ML estimates for possibly hypothetical materials.

Task: estimate the ML-r²SCAN result for Dy4Ru2In5 [P2/m] (remark: 4f levels left out).
Answer: predicted electronic band gap 0.00 eV